Calculated results with some random noise added

A magnesium vacancy defect in B1 magnesium monoxide was studied in approximate HSE06 hybrid DFT, where its (2+/+) double donor level above the valence band equals 0.57 eV.
The barium–niobium complex (Ba_{Hf}–Nb_{Hf}) in baddeleyite-type hafnium(IV) oxide was studied in approximate HSE06 hybrid DFT, where its binding energy ((Ba_{Hf}-Nb_{Hf})′′ formed from Ba_{Hf}′′ + Nb_{Hf}^×, energy cost of separating the pair) equals -0.18 eV.